a-Al16.9Zr11.5Si10O48.7N13 by ML-r2SCAN with HSE06's shift (remark: a learned potential made the glass; this method failed a lab check) → refractive index at 633 nm 1.930
a-Ti15.2In11.8Ga10O63 by ML-r2SCAN with HSE06's shift (remark: a learned potential made the glass; this method failed a lab check) → refractive index at 633 nm 2.137
amorphous Sn64Ga18Zr18 oxide by ML-r2SCAN with HSE06's shift (remark: a learned potential made the glass; this method failed a lab check) → refractive index at 633 nm 2.054
amorphous S76Y17Sn7 oxide by ML-r2SCAN with HSE06's shift (remark: a learned potential made the glass; this method failed a lab check) → refractive index at 633 nm 1.652